Task: estimate the ML-r2SCAN meta-GGA result for amorphous Fe44Si26Ni23Ta7 (remark: a learned potential made the glass; the modulus is about 15% above a fully relaxed glass's).
Answer: tensile modulus 156 GPa

Task: estimate the ML-r2SCAN+rVV10 result for amorphous Si64H30B6 at 2.280 g/cm³ (remark: a learned potential made the glass).
Answer: tensile modulus 100 GPa

Q: What does ML-r2SCAN+rVV10 give for a-Nb<sub>0.16</sub>Si<sub>0.29</sub>P<sub>0.21</sub>Se<sub>0.34</sub> (remark: a learned potential made the glass)?
A: The tensile modulus is 41 GPa.

Task: estimate the ML-r2SCAN+rVV10 result for a-Si<sub>0.93</sub>Zr<sub>0.04</sub>B<sub>0.03</sub>O<sub>1.98</sub> (remark: a learned potential made the glass).
Answer: tensile modulus 65 GPa

Task: estimate the ML-r2SCAN+rVV10 result for amorphous Te36Pb34Ba30 oxide (remark: a learned potential made the glass).
Answer: tensile modulus 30 GPa

Task: estimate the ML-r2SCAN+rVV10 result for amorphous hafnium silicon tungsten oxynitride (Si/(Hf+Si+W) = 0.31, W/(Hf+Si+W) = 0.15, N/(N+O) = 0.43) (remark: a learned potential made the glass).
Answer: tensile modulus 141 GPa

Q: What does ML-r2SCAN+rVV10 give for a-In<sub>0.75</sub>La<sub>0.2</sub>Ga<sub>0.05</sub>O<sub>1.5</sub> (remark: a learned potential made the glass)?
A: The tensile modulus is 98 GPa.

Q: What does ML-r2SCAN+rVV10 give for a-Zr<sub>0.38</sub>Ge<sub>0.26</sub>Sr<sub>0.19</sub>Al<sub>0.17</sub>O<sub>1.725</sub> (remark: a learned potential made the glass)?
A: The tensile modulus is 95 GPa.

Q: What does ML-r2SCAN+rVV10 give for a-Sn<sub>0.49</sub>Te<sub>0.51</sub> (remark: a learned potential made the glass)?
A: The tensile modulus is 27 GPa.

Task: estimate the ML-r2SCAN+rVV10 result for a-Zn<sub>0.45</sub>In<sub>0.31</sub>Ti<sub>0.13</sub>Ge<sub>0.11</sub>O<sub>1.395</sub> (remark: a learned potential made the glass).
Answer: tensile modulus 99 GPa

Q: What does ML-r2SCAN+rVV10 give for amorphous Al40Ge25Si20Sn15 oxide (remark: a learned potential made the glass)?
A: The tensile modulus is 97 GPa.

Q: What does ML-r2SCAN meta-GGA give for Ni<sub>0.7</sub>Cu<sub>0.22</sub>Si<sub>0.08</sub> amorphous alloy (remark: a learned potential made the glass; the modulus is about 15% above a fully relaxed glass's)?
A: The tensile modulus is 116 GPa.